Estimated by a model fitted to DFT

SiC (F-43m), In_C with a neighbouring V_C carrying total charge -2, 3C / ML-estimated r2SCAN / hopping barrier for long-range diffusion 5.16 eV